# A fitted model's guesses (not calculations)

Fe5Si3 on Si(001), with segregated S by ML-r²SCAN with HSE06 band edges (remark: this method failed a lab check) → electron barrier 0.52 eV